Surrogate-model predictions

We ran ML-r²SCAN+rVV10 on a film of Na2PtO2(001) [Immm] on SiC(100) [F-43m] and found that its work of separation is 1.56 J/m².

When a film of Hf5Ge3(10-10) [P63/mcm] on TiIr3(100) [Pm-3m] is calculated with ML-r²SCAN+rVV10, the work of separation is 5.73 J/m².